Properties predicted by machine learning for known or invented materials:

We ran ML-r2SCAN+rVV10 with HSE06 band edges on Cu vacancy in Cu2CdOTeSe3 (Cm) (in the growth that favours it most) (remark: further charges may be stable) and found that its defect formation enthalpy with the Fermi energy at midgap is 0.20 eV. We ran ML-r2SCAN+rVV10 with HSE06 band edges on a GaSb(100) (F-43m)/GdInO3(10-10) (P63cm) stack (remark: 4f levels left out) and found that its VBO (GaSb − GdInO3) is 3.26 eV. When CdFe2S4 (I-4) is calculated with ML-DFT (r2SCAN), the mh* is 2.38 m_0. We ran ML-DFT (r2SCAN) on SiO2/HfO2 (amorphous, oxide dipole layer with La/Sr = 50/50) (remark: a learned potential made the glass; this method failed a lab check; the HfO2 is largely crystalline) and found that its gate threshold voltage shift is -0.957 V. We ran ML-HSE06 + spin-orbit coupling on GaAs/Al0.75Ga0.25As0.625Sb0.375 on InP(001) (remark: this method failed a lab check) and found that its CBO (Al0.75Ga0.25As0.625Sb0.375 − GaAs) is 0.68 eV. When Rb7Cu2O8 (P21/c, #14) is calculated with ML-r2SCAN+U, the predicted band gap is 0.38 eV. When La2Cl5 (P21/m, #11) is calculated with ML-r2SCAN+rVV10, the mh* is 9.2 m_0. When Fe(110) on C(110) (diamond structure) is calculated with ML-r2SCAN+rVV10 (remark: this method failed a lab check), the W_sep is 5.15 J/m2. When ZnGeAs2(110) surface (I-42d, #122) is calculated with ML-r2SCAN+rVV10, the valence band maximum below the vacuum level is 5.19 eV. When WNiZn (P-62m, #189) is calculated with ML-DFT (r2SCAN), the B0 is 226 GPa. We ran ML-DFT (r2SCAN) on KLaSiO4 (P21/c, #14) (temperature: 300) and found that its average LTC at 300 K excluding isotope scattering, from r2SCAN Boltzmann transport calculations is 1.66 W m-1 K-1. When SiO2/HfO2 (amorphous, oxide dipole layer with Gd/Bi = 50/50) is calculated with ML-DFT (r2SCAN) (remark: a learned potential made the glass; this method failed a lab check; the HfO2 is largely crystalline), the gate threshold voltage shift is -0.610 V.